Ni3Ge on β-Ga2O3(100) by ML-r2SCAN with HSE06 band edges (remark: this method failed a lab check) -> E_c − E_F at the interface 0.45 eV
TaSn2 contact to GaN (0001) by ML-r2SCAN with HSE06 band edges (remark: this method failed a lab check) -> E_c − E_F at the interface 0.49 eV
ErH2 contact to ZnO (000-1) by ML-r2SCAN with HSE06 band edges (remark: this method failed a lab check; 4f levels left out) -> E_c − E_F at the interface -0.01 eV
Zr5Si3 on 3C-SiC(001) by ML-r2SCAN with HSE06 band edges (remark: this method failed a lab check) -> E_c − E_F at the interface 0.42 eV
RuZn3 on AlN(000-1) by ML-r2SCAN with HSE06 band edges (remark: this method failed a lab check) -> E_c − E_F at the interface 3.23 eV
Ti3Pd5 on F-terminated diamond(110) by ML-r2SCAN with HSE06 band edges (remark: this method failed a lab check) -> E_c − E_F at the interface 0.77 eV
VAu2 on GaN(000-1) by ML-r2SCAN with HSE06 band edges (remark: this method failed a lab check) -> E_c − E_F at the interface 1.47 eV
Sc3CoC4 on GaAs(001) by ML-r2SCAN with HSE06 band edges (remark: this method failed a lab check) -> E_c − E_F at the interface 0.38 eV
TiP contact to GaAs (110) by ML-r2SCAN with HSE06 band edges (remark: this method failed a lab check) -> E_c − E_F at the interface 0.59 eV
Mo3Si contact to 4H-SiC (000-1) by ML-r2SCAN with HSE06 band edges (remark: this method failed a lab check) -> E_c − E_F at the interface 1.44 eV
AuGa2 contact to Ge (100) by ML-r2SCAN with HSE06 band edges (remark: this method failed a lab check) -> E_c − E_F at the interface 0.68 eV
ScPd2Ga contact to Si (100) by ML-r2SCAN with HSE06 band edges (remark: this method failed a lab check) -> E_c − E_F at the interface 0.34 eV
PtSn4 contact to Si (110), with interfacial In by ML-r2SCAN with HSE06 band edges (remark: this method failed a lab check) -> E_c − E_F at the interface 0.70 eV
NiZn on GaAs(110) by ML-r2SCAN with HSE06 band edges (remark: this method failed a lab check) -> E_c − E_F at the interface 0.58 eV
NbB2 contact to β-Ga2O3 (001) by ML-r2SCAN with HSE06 band edges (remark: this method failed a lab check) -> E_c − E_F at the interface 0.35 eV
NiGe contact to GaN (0001) by ML-r2SCAN with HSE06 band edges (remark: this method failed a lab check) -> E_c − E_F at the interface 1.18 eV
RhSn2 contact to GaAs (100) by ML-r2SCAN with HSE06 band edges (remark: this method failed a lab check) -> E_c − E_F at the interface 0.72 eV
NiB contact to Si (110), with interfacial In by ML-r2SCAN with HSE06 band edges (remark: this method failed a lab check) -> E_c − E_F at the interface 0.55 eV
ReSi contact to β-Ga2O3 (100) by ML-r2SCAN with HSE06 band edges (remark: this method failed a lab check) -> E_c − E_F at the interface 0.31 eV
MgCu2 contact to ZnTe (001) by ML-r2SCAN with HSE06 band edges (remark: this method failed a lab check) -> E_c − E_F at the interface 0.87 eV
InP3 on AlGaN2(10-10) by ML-r2SCAN with HSE06 band edges (remark: this method failed a lab check) -> E_c − E_F at the interface 1.59 eV
FeSn contact to 6H-SiC (0001) by ML-r2SCAN with HSE06 band edges (remark: this method failed a lab check) -> E_c − E_F at the interface 0.83 eV
TiPt3 contact to Si (110), with interfacial In by ML-r2SCAN with HSE06 band edges (remark: this method failed a lab check) -> E_c − E_F at the interface 0.65 eV
PdGa5 contact to β-Ga2O3 (001) by ML-r2SCAN with HSE06 band edges (remark: this method failed a lab check) -> E_c − E_F at the interface 0.86 eV
Mg2Y on Ge(001) by ML-r2SCAN with HSE06 band edges (remark: this method failed a lab check) -> E_c − E_F at the interface 0.27 eV
Nb3Ge contact to GaAs (100) by ML-r2SCAN with HSE06 band edges (remark: this method failed a lab check) -> E_c − E_F at the interface 0.63 eV
Ti2Ga contact to c-BN (001) by ML-r2SCAN with HSE06 band edges (remark: this method failed a lab check) -> E_c − E_F at the interface 2.94 eV
Ti2Pd on ZnO(10-10) by ML-r2SCAN with HSE06 band edges (remark: this method failed a lab check) -> E_c − E_F at the interface -0.28 eV
HfW2 contact to GaP (110) by ML-r2SCAN with HSE06 band edges (remark: this method failed a lab check) -> E_c − E_F at the interface 1.04 eV
Nb5Si3 on SiGe(110) by ML-r2SCAN with HSE06 band edges (remark: this method failed a lab check) -> E_c − E_F at the interface 0.58 eV
NiB contact to BAs (001) by ML-r2SCAN with HSE06 band edges (remark: this method failed a lab check) -> E_c − E_F at the interface 1.33 eV
Ir2Si contact to GaP (110) by ML-r2SCAN with HSE06 band edges (remark: this method failed a lab check) -> E_c − E_F at the interface 1.23 eV